Machine-learning estimates, not calculations

Nb substituting for Ga paired with substitutional Zn on the Ga site at nearest-neighbour distance in β-Ga2O3 [C2/m] was studied in surrogate HSE06, where its binding energy in the neutral charge state equals 3.2 eV.
Within ML-HSE06, a complex of substitutional Si on the O sublattice and Ta in place of one Hf atom in monoclinic HfO2 (remark: shallow levels aren't counted) is found to have a transition level above valence band (+1/0) of 3 eV.
A complex of a Bi_Si substitution and a Cu atom at an interstitial site in silicon was studied in estimated HSE06 (remark: shallow levels aren't counted), where its +2/+1 charge-state transition energy above the VBM equals 0.62 eV.
Within ML-r2SCAN, W(Ga) diffusing via V(Ga) with charge 0 in GaP (zinc-blende) is found to have a rate-limiting migration barrier of 2.43 eV.
Within estimated HSE06, the Nb_Mo-Ti_Mo pair in 2H-MoS2 is found to have a pair binding energy (Nb_Mo(-1) + Ti_Mo(0) → Nb_Mo–Ti_Mo(-1)) of -0.05 eV.
Within surrogate HSE06, the Cl_O-Hf_Ge complex in alpha-quartz GeO2 is found to have an energy gain upon Cl_O(+1) + Hf_Ge(+1) → Cl_O–Hf_Ge(+2) of 0.04 eV.
Within ML-predicted HSE06, a complex of a Lu_Si substitution and a Mg_Si substitution in low quartz (SiO2) (remark: shallow levels aren't counted) is found to have an energy of the -2/-3 transition below the conduction band bottom of 2.87 eV.
Within estimated HSE06, the Ga_N-N_O pair in orthorhombic Si2N2O (remark: shallow levels aren't counted) is found to have a depth of the -1/-2 level below the CBM of 1.63 eV.
Within ML-HSE06, a nearest-neighbor pair of a N vacancy and a Na_B substitution in c-BN (remark: shallow levels aren't counted) is found to have a transition level above valence band (+2/+1) of 0.91 eV.
Be_i, q = +2 in ZrO2 [P42/nmc] (tetragonal) was studied in ML-HSE06, where its migration barrier equals 1.11 eV.
Within ML-predicted HSE06, an iron atom at an interstitial site beside substitutional silicon on the germanium sublattice in germanium is found to have a binding energy, neutral complex from neutral partners of 0.09 eV.
Within ML-estimated HSE06, a single W atom replacing C as a nearest neighbour of interstitial F in 4H-SiC (remark: shallow levels aren't counted) is found to have a 0/-1 level relative to the VBM of 2.81 eV.